Estimates, from a fitted model

# ML-estimated polycrystalline shear modulus [GPa]; ML-estimated Debye temperature [K]; ML-estimated volume per atom [Å³]
AgMgCl3 | 12.6, 216, 21.6
GaAg1.84Na0.16 | 27.7, 227, 17.60
AgY(WO4)2 | 39.3, 312, 12.84
KEuS2O8 | 25.2, 336, 13.22
Ba4PtZr3O12 | 86, 467, 14.40
YbC | 43.4, 273, 15.95
Y7Cu3 | 18.5, 230, 26.1
TiSiO4 | 89, 727, 10.76
BMg | 66, 748, 12.48
C0.964Nb0.94Ta0.06 | 203, 762, 11.07
Li3NdAs2 | 44.2, 370, 18.38